Predictions of a model fitted to DFT for materials that may not exist (not simulated directly).

We ran ML-r2SCAN meta-GGA on the titanium molybdenum nitride Ti$_{3}$MoN$_{6}$ (Cmc2$_{1}$) and found that its hole mass is 1.29 m_e.
When the (10-10) surface of HgAs2O6 (P-31m) is calculated with ML-r2SCAN meta-GGA, the surface energy is 0.83 J/m².